Estimated by a model fitted to DFT

- zinc-blende CdTe (#216), pair made of Fe at the Cd position and C at the Cd position: surrogate hybrid DFT (HSE06) (remark: shallow levels aren't counted) (2+/0) charge transition level below the CBM 0.61 eV
- Si-I, pair made of substitutional vanadium and substitutional Pt: surrogate hybrid DFT (HSE06) (remark: shallow levels aren't counted) (1+/0) charge transition level below the CBM 0.75 eV